Wherever a method is named below, the value is a machine-learned estimate of what it would give, not a calculation or measurement. Some random noise has been added.

According to ML-HSE06, the defect binding energy (pair and separate parts all uncharged, positive means bound) for a single N interstitial immediately neighbouring C at a site normally held by As in In0.5Ga0.5As, with In and Ga in alternate (001) planes (the real alloy is mostly random) equals 2.41 eV.
Question: For an extra Zr atom between lattice sites where Pd5B2 meets Si(001) (remark: an idealized interface), what is the segregation energy (final minus initial energy as the dopant leaves the semiconductor interior for the best interface site) in ML-r2SCAN? Answer: about -2.62 eV.
[ML-HSE06] The pair stabilization energy (energy saved by combining two neutral defects into a neutral complex) for Ta occupying one Ga site as a nearest neighbour of interstitial Mn in β-Ga2O3 is -0.3 eV.
We report the ML-HSE06 stepwise interstitial binding energy for Ge (Fd-3m) containing an extra Ru atom between lattice sites attached to a cluster of two C substituted next to a vacancy (remark: all defects neutral) as 3.8 eV.
With ML-r2SCAN, the minimum segregation energy (interface minus semiconductor interior, at the most favourable site) for one C atom in an interstitial position sitting between the PtIn2 film and the Ge(001) surface (remark: an idealized interface) is -1.4 eV.
ML-r2SCAN dopant segregation energy (best interface site relative to the semiconductor interior, negative if the interface is preferred) for the Cl_i defect at the interface of Si(001) with an overlayer of Eu (remark: an idealized interface): -7.00 eV.
Based on ML-r2SCAN, the separation energy per unit area (after relaxation, impurity kept on the side that minimizes the energy) for the Y(0001)-on-rock salt-type MgO(001) interface carrying 14.2 atoms of N per square nanometre (remark: not checked against measurements) is estimated at 0.22 J/m2.
The ML-HSE06 neutral complex binding energy for a single W interstitial next to a vacancy on the Si sublattice in SiGe, ordered as zinc blende (the real alloy is random) is about 3.2 eV.
The interface segregation energy (referenced to the dopant inside the semiconductor, negative if the best interface site attracts it) obtained with ML-r2SCAN for the S interstitial at the boundary between Si(001) and a film of V2H (remark: an idealized interface) is -3.6 eV.
Q: What is the ML-HSE06 defect-pair binding energy for an interstitial N atom immediately neighbouring P at a site normally held by O in HfO2 (P21/c) (remark: all defects neutral)? A: 4.0 eV.
The pairing energy (isolated neutral defects minus neutral pair, positive if bound) that ML-HSE06 assigns to interstitial Cr and a single Cr atom replacing Ge side by side in SiGe, ordered as zinc blende (the real alloy is random) is about 2.44 eV.
ML-HSE06 full dissociation energy (cost of separating the cluster into a vacancy and individual dopants, all neutral) for a dopant-vacancy complex of composition Ga3BiV in germanium: 3.6 eV.
